Properties predicted by machine learning for known or invented materials.

1. Te0.39Se0.32Ge0.29 glass: ML-r2SCAN+rVV10 (remark: a learned potential made the glass) ΔE_form -0.1 eV atom⁻¹
2. glassy Ni0.7B0.22Hf0.08: ML-r2SCAN (remark: a learned potential made the glass) ΔE_form -0.2 eV atom⁻¹
3. Hf0.64Zr0.3Zn0.06O1.94 glass: ML-r2SCAN+rVV10 (remark: a learned potential made the glass) ΔE_form -3.6 eV atom⁻¹
4. Ti0.8B0.15Ta0.05O1.95 glass: ML-r2SCAN+rVV10 (remark: a learned potential made the glass) ΔE_form -3.2 eV atom⁻¹
5. amorphous Si43B57 at 2.197 g/cm³: ML-r2SCAN+rVV10 (remark: a learned potential made the glass) ΔE_form 0.3 eV atom⁻¹
6. Si0.34Bi0.26Te0.24La0.16O1.79 glass: ML-r2SCAN+rVV10 (remark: a learned potential made the glass) ΔE_form -2.3 eV atom⁻¹
7. glassy B0.3Zr0.29Y0.21Ti0.2: ML-r2SCAN (remark: a learned potential made the glass) ΔE_form -0.1 eV atom⁻¹
8. Zn0.79Ge0.15Si0.06O1.21 glass: ML-r2SCAN+rVV10 (remark: a learned potential made the glass) ΔE_form -1.7 eV atom⁻¹